ZrOs/CdSe(0001) interface
functional: ML-r2SCAN with HSE06 band edges
remark: this method failed a lab check
electron barrier height: -0.5 eV